ML-r2SCAN gives the (11-26) surface of GaAl5N4 in R3m a work function of 3.72 eV.